Approximate values from a learned model for real and hypothetical materials:

ML-r2SCAN meta-GGA gives HfRu4Zn2Ge (Imm2) a stiffness coefficient c66 of 80.8 GPa.